Rough figures, taken from calculations and perturbed at random

Within approximate HSE, C on O's site next to Ta on Hf's site in monoclinic HfO2 (P21/c) is found to have a transition level above valence band (-1/-2) of 5.53 eV. Within approximate HSE, the silicon-carbon pair (SiN–CN) in β-Si<sub>3</sub>N<sub>4</sub> (P6<sub>3</sub>/m, no. 176) (remark: the host may rearrange around C_N–Si_N(+2)) is found to have a transition level above valence band (+2/0) of 0.48 eV. The arsenic-arsenic pair (AsSi–AsSi) in diamond cubic Si (Fd-3m, no. 227) was studied in approximate HSE, where its transition level above valence band (+2/+1) equals 0.53 eV. Within approximate HSE, the vacancy-silicon pair (VB–SiB) in zincblende BAs is found to have a transition level above valence band (0/-1) of 1.06 eV. B on C's site next to Be on C's site in C (Fd-3m) was studied in approximate HSE, where its binding energy (positive if they attract) (B_C(-1) + Be_C(0) → B_C–Be_C(-1)) equals 1.64 eV. The lanthanum-carbon pair (LaZr–CO) in monoclinic ZrO<sub>2</sub> (P2<sub>1</sub>/c, no. 14) was studied in approximate HSE (remark: the host may rearrange around C_O–La_Zr(+5); C_O–La_Zr(+5) may not be converged; C_O(+6) may not be converged), where its binding energy (positive if they attract) (C_O(+6) + La_Zr(-1) → C_O–La_Zr(+5)) equals 1.31 eV. Within approximate HSE, the vacancy-oxygen pair (VCa–OF) in fluorite CaF<sub>2</sub> (remark: the host may rearrange around O_F–v_Ca(-1); O_F–v_Ca can rearrange into a lower defect) is found to have a transition level above valence band (-1/-2) of 3.89 eV. The phosphorus-magnesium pair (PSi–MgSi) in α-quartz SiO<sub>2</sub> was studied in approximate HSE (remark: the host may rearrange around Mg_Si(0)), where its binding energy (positive if they attract) (between neutral defects) equals 6.29 eV. Within approximate HSE, interstitial chlorine diffusion in Al<sub>2</sub>O<sub>3</sub> (C2/m, no. 12) (θ-phase, -1 charge state) is found to have a migration barrier (along [0 1 0]) of 0.29 eV. B on C's site next to F on C's site in 4H-SiC (P63mc) was studied in approximate HSE, where its binding energy (positive if they attract) (B_C(-1) + F_C(+3) → B_C–F_C(+2)) equals 1.39 eV. P on Si's site in HfSiO4 (I41/amd) was studied in approximate HSE (remark: some electrons of P_Si(-3) may be the host's own; some electrons of P_Si(-5) may be the host's own; P_Si(-5) may not be converged), where its transition level above valence band (-3/-5) equals 7.03 eV. Within approximate HSE, the hydrogen-titanium pair (H<sub>i</sub>–Ti<sub>Al</sub>) in wurtzite AlN (P6<sub>3</sub>mc, no. 186) is found to have a transition level above valence band (0/-1) of 3.5 eV.